Rough figures, taken from calculations and perturbed at random

monoclinic HfO2 [P21/c], Sr substituting for Hf and a single La atom replacing Hf on neighbouring sites
functional: approximate HSE06
remark: the host may rearrange around La_Hf–Sr_Hf(-1)
energy of the -1/-3 transition below the conduction band bottom: 3.93 eV